Machine-learning estimates, not calculations

When the 1NN complex of one N atom in an interstitial position with Na at a site normally held by Ga in wurtzite GaN (P63mc) is calculated with surrogate HSE06 (remark: shallow levels aren't counted), the E_C − ε(+1/0) is 1.96 eV.

We ran ML-estimated HSE06 on Y on Ga's site next to interstitial Cu in β-Ga2O3 and found that its binding energy for E_F pinned at the host's own trapped hole's level is 0.06 eV.

When the Sc_Ge-C_i complex in SiGe, ordered as zinc blende (the real alloy is random) is calculated with ML-predicted HSE06, the binding energy (attraction positive) for Sc_Ge(-1) + C_i(0) → Sc_Ge–C_i(-1) is 0.65 eV.

We ran ML-predicted HSE06 on the O_C-C_i complex in diamond (remark: shallow levels aren't counted) and found that its transition level below conduction band (+2/+1) is 4.99 eV.

When Be occupying one In site immediately neighbouring the O interstitial in bixbyite In2O3 (Ia-3) is calculated with ML-HSE06, the binding energy for Be_In(+1) + O_i(+1) → Be_In–O_i(+2) is 1.41 eV.

We ran ML-predicted HSE06 on the Ga_Si substitutional defect paired with substitutional Sb on the C site at nearest-neighbour distance in 4H-SiC (remark: shallow levels aren't counted) and found that its thermodynamic charge transition level (+1/0) from the valence band is 0.7 eV.

We ran ML-estimated HSE06 on the nearest-neighbour configuration of Y on the Hf sublattice and S on the O sublattice in monoclinic HfO2 and found that its binding energy of the complex formed via S_O(-1) + Y_Hf(-1) → S_O–Y_Hf(-2) is 0.11 eV.

We ran ML-estimated HSE06 on F on As's site next to O on As's site in zinc-blende GaAs and found that its binding energy (attraction positive) for F_As(0) + O_As(-1) → F_As–O_As(-1) is 0.91 eV.

When Pt_int^+2 in orthorhombic YF3 is calculated with ML-predicted r2SCAN, the migration barrier is 1.84 eV.

When W_Al + V_Al complex in the 0 charge state in Al2O3 (θ-phase) is calculated with surrogate HSE06, the long-range migration barrier is 3.06 eV.

We ran estimated HSE06 on the 1NN complex of a vacancy left by a missing Si atom with one K atom in place of a host Si atom in β-Si3N4 and found that its binding energy for K_Si(-3) + v_Si(-4) → K_Si–v_Si(-7) is -2.1 eV.

We ran ML-r2SCAN on the +3 state of W interstitial in crystalline InGaZnO4, with Ga and Zn ordered in rows and found that its migration barrier is 1.2 eV.